Estimates, from a fitted model

Columns: ML-estimated fundamental gap [eV]; ML-estimated melting point [K]; ML-estimated ΔH_f [eV/atom]; ML-estimated shear modulus [GPa]
Cu1.9926Ag0.2214Zn0.935Sn1.019Se4: 0.97 1082 -0.47 23.9
Cd1 Ge1 S2: 2.00 976 -0.51 20.7
Dy1 Fe2 O6 Yb1: 1.94 2012 -2.8 81
Cu1 Ni1 P2 Zn1: 0.91 1135 -0.32 51
Ge0.98W0.02O2: 4.56 1436 -2.0 71
Eu0.96Cu0.04Se: 2.11 2003 -2.3 29.9
Ag5 Te3 Tl1 [#136]: 0.46 948 -0.17 12.1
aluminum(I) bromide: 2.06 698 -0.9 12.2
Ca3Si0.67Ge0.33O: 0.83 1832 -1.7 45.2
Hg1 Mn1 S3 Te2 Yb2: 1.05 1321 -1.3 20.9
InFeBiS4 [Pnma]: 0.94 1188 -0.54 22.4
La2V2IO8.25S0.75: 2.40 1625 -2.8 32.9
Ga3 S2: 1.60 974 -0.65 29.2
In1 Nd1 Sr2 Te5: 1.40 1345 -1.4 17.6
KSr2Nb3O10 [P21/m]: 3.38 1752 -3.0 56
BaY0.95Sc0.05AgS3: 2.56 1580 -1.9 30.0
Bi1.99Ge0.01Te2Se: 0.27 881 -0.21 18.9
Cl1 Mo1 Nd1 O4: 3.29 1524 -2.7 27.7
Cu3NO0.3168S0.0792: 1.59 1265 0.10 28.6
Ge2 I3 S2 Sb1: 1.76 618 -0.30 8.8
Sb0.96Bi0.04SeBr: 1.80 678 -0.43 10.7
Al1 Fe2 La1 O6: 2.19 1829 -2.7 80
CsSnCl2.53Br0.47: 2.55 648 -1.6 9.7
CuY1.92La0.08O4: 1.77 1999 -3.0 70